compound, symmetry, case, theory, remark, result
ML HfSe2 in contact with WSi2 (110), -, -, ML-r2SCAN+rVV10 with HSE06 band edges, this method failed a lab check, n-SBH 0.24 eV
C6Na2Cl3OTl, C2/c, "(001) surface, from the bulk band edges", ML-hybrid DFT (HSE06), -, ionization potential 5.59 eV
Ni3Zn4, R-3m, (01-12) surface, ML-DFT (r2SCAN), -, work function 4.42 eV
amorphous Y36Ni28Hf22Al14 oxide, -, -, ML-r2SCAN+rVV10, a learned potential made the glass, density 6.25 g/cm³
AsCs2HgI7Te4Y5, P3m1, -, ML-r2SCAN+rVV10, -, bulk modulus B_0 18.0 GPa
amorphous Si21Sb14As7Te58, -, -, ML-r2SCAN with HSE06's shift, a learned potential made the glass; this method failed a lab check, estimated Tauc optical gap 0.99 eV
"largely disordered Al3Lu/a-HfO2 interface, interfacial oxygen 7 nm⁻²", -, -, ML-DFT (r2SCAN), a learned potential made the glass, ideal work of separation with unrelaxed surfaces 3.47 J m-2
antipovite (Cu5O10P2), -, -, ML-DFT (r2SCAN), -, high-frequency dielectric constant ε_∞ (r2SCAN) 4.14
"Hf-Y-La-O-N glass (cation ratio Hf:Y:La = 52:35:13, N/(N+O) = 0.52)", -, -, ML-r2SCAN+rVV10, a learned potential made the glass, density 7.64 g/cm³
Ni2Ru21Sb3Zn, P42/mcm, -, ML-DFT (r2SCAN), without LO-TO splitting, maximum zone-center phonon frequency (no LO-TO splitting) 267 cm-1
calcium hydride iodide, P4/nmm, -, ML-r2SCAN+rVV10, -, m_e* 0.57 m0
β-Ga2O3 (001)–ErH2 interface, -, -, ML-r2SCAN with HSE06 band edges, this method failed a lab check; 4f levels left out, n-SBH -0.14 eV
I4/mcm Ta5Si3(110) on I4/mmm NbPd3(001), -, -, ML-r2SCAN+rVV10, this method failed a lab check, ideal work of separation (W_sep) 4.87 J m-2
Ca2MgO3, P-3m1, Cu on Mg's site, "an ML model of the study of a defect (r2SCAN, against HSE06's band edges)", further charges may be stable, defect formation energy at mid-gap under the most favorable growth conditions 0.51 eV
icosahedral boron arsenide (B6As), -, substitutional tin on the arsenic site (SnAs), ML-r2SCAN with HSE06 band edges, further charges may be stable, ε(-/0) − E_v 1.15 eV
Zn0.44Sn0.33Ga0.23Ox glass, -, -, ML-DFT (r2SCAN), a learned potential made the glass, zero-frequency dielectric constant 13.8
SrCa2MgO4, C2/m, -, "ML-r2SCAN, quasi-harmonic to first order", -, r2SCAN-calculated average linear thermal expansivity at T = 300 K 13.9 ×10⁻⁶ K⁻¹
CuIn4O20Ta5, P1, -, ML-DFT (r2SCAN), -, bulk modulus B_0 180 GPa
Bi3C11Sc9Y6, Cmm2, -, ML-DFT (r2SCAN), -, G-modulus 55 GPa
Ba2RhPt3P4, P-4m2, -, ML-DFT (r2SCAN), -, ΔE_f -0.93 eV/atom
DySc3Cd4Cu12Ag4, F-43m, (100) surface, ML-RPBE, -, ΔE_ads(OH) at the RPBE level -1.59 eV
In3La3Ru2, C2/m, -, ML-DFT (r2SCAN), -, Drude plasma frequency 2.95 eV
Au4Sc(001) surface, I4/m, -, ML-DFT (r2SCAN), -, work function 4.73 eV
YCuSe2, C2/m, "Mn on Y's site, in the growth that favours it most", ML-r2SCAN with HSE06 band edges, further charges may be stable, defect formation energy at mid-gap 0.20 eV